tetragonal Rh6IrAl (P4/mmm) was studied in ML-DFT-r2SCAN, where its figure of merit ρ_0λ equals 8.3 ×10⁻¹⁶ Ω m².

Within ML-DFT-r2SCAN, cubic AlIn2 (Fm-3m) is found to have a figure of merit ρ_0λ of 7.7 ×10⁻¹⁶ Ω m².

rhombohedral YPt8Cu3 (R3m) was studied in ML-DFT-r2SCAN, where its figure of merit ρ_0λ equals 12.1 ×10⁻¹⁶ Ω m².

tetragonal PdSiS2F (P4/mmm) was studied in ML-DFT-r2SCAN, where its figure of merit ρ_0λ equals 18.1 ×10⁻¹⁶ Ω m².

orthorhombic HfNiMo (Amm2) was studied in ML-DFT-r2SCAN, where its figure of merit ρ_0λ equals 15.1 ×10⁻¹⁶ Ω m².

trigonal Y3Ag2Pt (P-3m1) was studied in ML-DFT-r2SCAN, where its figure of merit ρ_0λ equals 15.1 ×10⁻¹⁶ Ω m².

Ba3YW5O12 (P4/nmm) was studied in ML-DFT-r2SCAN, where its figure of merit ρ_0λ equals 42.1 ×10⁻¹⁶ Ω m².

Within ML-r2SCAN+rVV10, tetragonal Ca2PtZnN (P4/mmm) is found to have a figure of merit ρ_0λ of 17.3 ×10⁻¹⁶ Ω m².

Within ML-DFT-r2SCAN, orthorhombic CaAu8In2 (Immm) is found to have a figure of merit ρ_0λ of 15.0 ×10⁻¹⁶ Ω m².

orthorhombic Ag9Mo9Se11S6 (Pmma) was studied in ML-DFT-r2SCAN, where its figure of merit ρ_0λ equals 71 ×10⁻¹⁶ Ω m².

Within ML-DFT-r2SCAN, orthorhombic MgNi2Zn5 (Immm) is found to have a figure of merit ρ_0λ of 10.8 ×10⁻¹⁶ Ω m².

triclinic MgZr7Ta8C16 (P-1) was studied in ML-DFT-r2SCAN, where its figure of merit ρ_0λ equals 14.8 ×10⁻¹⁶ Ω m².

Within ML-DFT-r2SCAN, CaY6SbS7 (F-43m) is found to have a figure of merit ρ_0λ of 23.7 ×10⁻¹⁶ Ω m².

Within ML-DFT-r2SCAN, tetragonal Y2IrGa9 (P4/mmm) is found to have a figure of merit ρ_0λ of 16.4 ×10⁻¹⁶ Ω m².

Within ML-DFT-r2SCAN, monoclinic Ca8Ir2Bi (C2/m) is found to have a figure of merit ρ_0λ of 37.3 ×10⁻¹⁶ Ω m².

cubic CaPd3 (Pm-3m) was studied in ML-DFT-r2SCAN, where its figure of merit ρ_0λ equals 11.0 ×10⁻¹⁶ Ω m².

monoclinic GeAu6In (C2/m) was studied in ML-DFT-r2SCAN, where its figure of merit ρ_0λ equals 13.7 ×10⁻¹⁶ Ω m².

Within ML-DFT-r2SCAN, orthorhombic Sr3Au4Sn4 (Immm) is found to have a figure of merit ρ_0λ of 21.2 ×10⁻¹⁶ Ω m².

monoclinic V14Te43Pd7Pb (C2/m) was studied in ML-r2SCAN+rVV10, where its figure of merit ρ_0λ equals 63.4 ×10⁻¹⁶ Ω m².

Within ML-DFT-r2SCAN, BaAg2Mg5 (Immm) is found to have a figure of merit ρ_0λ of 13.8 ×10⁻¹⁶ Ω m².

Within ML-DFT-r2SCAN, Sc2CoSC (P4/mmm) is found to have a figure of merit ρ_0λ of 25.8 ×10⁻¹⁶ Ω m².

Within ML-r2SCAN+rVV10, rhombohedral LaAuPtSi (R3m) is found to have a figure of merit ρ_0λ of 13.9 ×10⁻¹⁶ Ω m².

Within ML-DFT-r2SCAN, BaNiPt2 (P4/mmm) is found to have a figure of merit ρ_0λ of 19.7 ×10⁻¹⁶ Ω m².

URuGa2 (P4/nmm) was studied in ML-DFT-r2SCAN, where its figure of merit ρ_0λ equals 25.3 ×10⁻¹⁶ Ω m².

orthorhombic Pd3Ni2Sb2 (Pccm) was studied in ML-DFT-r2SCAN, where its figure of merit ρ_0λ equals 13.4 ×10⁻¹⁶ Ω m².

Within ML-DFT-r2SCAN, La6PdAg (I4/mmm) is found to have a figure of merit ρ_0λ of 20.3 ×10⁻¹⁶ Ω m².

Within ML-DFT-r2SCAN, Mg2Cu3Ge5 (Cmc21) is found to have a figure of merit ρ_0λ of 19.2 ×10⁻¹⁶ Ω m².

Within ML-DFT-r2SCAN, TmNi2S2 (I4/mmm) is found to have a figure of merit ρ_0λ of 18.1 ×10⁻¹⁶ Ω m².

Within ML-DFT-r2SCAN, hexagonal Nd12W5C15 (P-62m) is found to have a figure of merit ρ_0λ of 57.8 ×10⁻¹⁶ Ω m².

Within ML-DFT-r2SCAN, monoclinic Ti3ZrY (C2/m) is found to have a figure of merit ρ_0λ of 24.7 ×10⁻¹⁶ Ω m².

Within ML-DFT-r2SCAN, Cu3Zr12Ge (P4/mmm) is found to have a figure of merit ρ_0λ of 18.0 ×10⁻¹⁶ Ω m².

trigonal CaSrRu (P3m1) was studied in ML-r2SCAN+rVV10, where its figure of merit ρ_0λ equals 21.0 ×10⁻¹⁶ Ω m².